Estimated by a model fitted to DFT

θ-Al2O3, nearest-neighbor pair of interstitial Na and Mo substituting for Al by ML-HSE06 (remark: shallow levels aren't counted) → distance of the +3/+2 level below the conduction band 5.11 eV
cubic Sc2O3 (Ia-3), interstitial Mn next to a N_i interstitial by ML-predicted HSE06 (remark: shallow levels aren't counted) → transition level below conduction band (-1/-2) 1.35 eV
BN (F-43m), O on N's site next to interstitial vanadium (V, which isn't a vacancy) by ML-estimated HSE06 (remark: shallow levels aren't counted) → trap depth Ec − Et (2+/3+) 4.03 eV
diamond, nearest-neighbour pair of the Br-on-C substitution and a single In atom replacing C by surrogate HSE06 (remark: shallow levels aren't counted) → depth of the +1/0 level below the CBM 2.36 eV
germanium, interstitial Mn atom next to the V_Ge defect by ML-estimated HSE06 (remark: shallow levels aren't counted) → E_C − ε(0/-1) 0.64 eV
β-Ga2O3, As on the Ga site next to a Ga interstitial by ML-HSE06 (remark: shallow levels aren't counted) → transition level below conduction band (+5/+3) 2.66 eV
monoclinic HfO2, interstitial Cu next to interstitial N by estimated HSE06 (remark: shallow levels aren't counted) → charge transition level (+1/0) below the conduction band minimum 3.16 eV
rutile SnO2 (P42/mnm), extra, interstitial C atom beside S substituting for O by estimated HSE06 (remark: shallow levels aren't counted) → transition level below conduction band (+4/+2) 1.03 eV
bixbyite In2O3, substitutional calcium on the indium sublattice next to potassium at an indium site by ML-predicted HSE06 (remark: shallow levels aren't counted) → 0/-1 thermodynamic level below the CBM 1.56 eV
zinc-blende GaAs, Li on Ga's site next to Sr on Ga's site by ML-predicted HSE06 (remark: shallow levels aren't counted) → energy of the 0/-1 transition below the conduction band bottom 1.08 eV
hafnon (HfSiO4), W occupying one Hf site paired with P on the Si sublattice at nearest-neighbour distance by ML-estimated HSE06 (remark: shallow levels aren't counted) → transition level below conduction band (+1/0) 2.04 eV
wurtzite BeO, interstitial Cu atom paired with a single Ni interstitial at nearest-neighbour distance by estimated HSE06 (remark: shallow levels aren't counted) → transition level below conduction band (+3/+2) 7.36 eV
silicon, Lu on Si's site next to interstitial Fe by ML-predicted HSE06 (remark: shallow levels aren't counted) → charge transition level (+2/+1) below the conduction band minimum 1.13 eV
monoclinic ZrO2, Cl on O's site next to S on O's site by ML-predicted HSE06 (remark: shallow levels aren't counted) → charge transition level (+7/+5) below the conduction band minimum 4.38 eV
cubic Y2O3, nearest-neighbor pair of a fluorine atom at an interstitial site and a nitrogen atom occupying an oxygen site by ML-predicted HSE06 (remark: shallow levels aren't counted) → 0/-1 thermodynamic level below the CBM 2.99 eV